Al on Sn's site in Co3SnO8 (P63mc) (in the growth that favours it most) was studied in ML-r2SCAN with HSE06 band edges (remark: further charges may be stable), where its energy of defect formation with the Fermi level at the gap centre equals 0.70 eV.
BiNbO₄ (bismuth niobium oxide) (No. 88) was studied in ML-r2SCAN meta-GGA (remark: without LO-TO splitting), where its highest optical phonon frequency at Γ equals 803 1/cm.
Within ML-r2SCAN+U, Ca₂CuMoO₆ (calcium copper molybdenum oxide) (No. 14) (remark: without LO-TO splitting) is found to have a highest optical phonon frequency at Γ of 791 1/cm.
amorphous Ga14Se86 was studied in ML-r2SCAN+rVV10 (remark: a learned potential made the glass), where its Young modulus equals 16.0 GPa.
La₁₈CuGe₃Bi₂Te₁₈ (No. 38) was studied in ML-r2SCAN meta-GGA, where its estimated energy gap equals 0.00 eV.
AgMgO₃ (silver magnesium oxide) (No. 62) was studied in ML-r2SCAN+U, where its formation energy per atom equals -1.13 eV per atom.
Within ML-r2SCAN meta-GGA, Tm2FeC2 (C2/m) (remark: 4f levels left out) is found to have an estimated energy gap of 0.00 eV.
Within ML-r2SCAN meta-GGA, MgBeSe₂ (magnesium beryllium selenide) (No. 122) is found to have an estimated energy gap of 3.35 eV.